Estimated by a model fitted to DFT

Task: estimate the surrogate r2SCAN+rVV10 result for Ta₃AlC₂(0001) [P6₃/mmc] on LaZn₅(0001) [P6/mmm].
Answer: work of interfacial separation 4.1 J/m2

Task: estimate the surrogate r2SCAN+rVV10 result for Pnma SrRuO3(010) on Cmcm ZrGe2(010).
Answer: work of interfacial separation 4.8 J/m2

Task: estimate the surrogate r2SCAN+rVV10 result for Ag(111) [Fm3̄m] on Ca₄As₂O(001) [I4/mmm] (remark: this method failed a lab check: work of separation).
Answer: work of interfacial separation 1 J/m2

Q: What does surrogate r2SCAN+rVV10 give for Cmcm ZrSi(010) on Pm-3m ScRh3(110)?
A: The work of interfacial separation is 4.3 J/m2.